Crystal & Space group & Case & Functional & Remark & Result \\
\hline
tin niobium selenide (SnNbSe₄) & P3m1, no. 156 & - & ML-r²SCAN+rVV10 & - & bulk modulus 36 GPa \\
indium monoselenide (0001) [R3m] covered by boron phosphide (111)B [F4̄3m] & - & - & ML-r²SCAN+rVV10 & this method failed a lab check & work of separation 0.3 J/m² \\
MgCd₂In₃Ge₃Se₁₂ & Cm, no. 8 & - & ML-HSEsol & without LO-TO splitting & highest zone-center phonon 286 cm⁻¹ \\
rhodium ruthenium oxide (RhRu₂O₆) & Pnnm, no. 58 & - & ML-r²SCAN & - & formation energy -1.1 eV per atom \\
Ti-Tc compound Ti₈Tc & R32, no. 155 & - & ML-r²SCAN & - & estimated band gap 0.0 eV \\
strontium titanate (100) [P4mm] covered by Cu₃Sn (100) [Pmmn] & - & - & ML-r²SCAN+rVV10 & this method failed a lab check & work of separation 0.9 J/m² \\
Ru alloyed with Tc (T = 650 K) & - & - & ML-r²SCAN & - & free energy of segregation to grain boundaries -0.1 eV \\
monolayer MoSSe (S side down) on NiTe2 & - & - & ML-r²SCAN+rVV10 & - & unrelaxed work of separation 0.3 J/m² \\
MgInAlS4 & I-4 & - & ML-r²SCAN & without LO-TO splitting & highest zone-center phonon 439 cm⁻¹ \\
melt-quenched amorphous HfO₂–SiO₂–TeO₂ (67 mol% HfO₂, 17 mol% SiO₂, 16 mol% TeO₂) & - & - & ML-r²SCAN with HSE06's shift & a learned potential made the glass; this method failed a lab check & estimated Tauc gap 4.5 eV \\
silicon (111) [Fd3̄m] covered by copper indium diselenide (101) [I4̄2d] & - & - & ML-r²SCAN+rVV10 & this method failed a lab check & work of separation 1.7 J/m² \\
Ba₃SeO₆ & P2₁/c, no. 14 & - & ML-r²SCAN & without LO-TO splitting & highest zone-center phonon 696 cm⁻¹ \\
gallium aluminum antimonide (GaAlSb₂) & R3m, no. 160 & Ga-site Mg (MgGa) & ML-HSE & further charges may be stable & transition level above valence band (0/-1) 0.0 eV \\
InAs/In0.375Ga0.625As0.0625Sb0.9375 on GaAs0.125Sb0.875(001) & - & - & ML-HSE06+SOC & this method failed a lab check & hole barrier from the first layer into the second -0.7 eV \\
hafnium titanium sulfide (Hf₂TiS₆) & P2₁/c, no. 14 & - & ML-HSE & - & electronic permittivity 9 \\
V₂Se₂O₉ & Fdd2, no. 43 & (010)-oriented surface & ML-r²SCAN+rVV10 & - & ionization energy 8.5 eV \\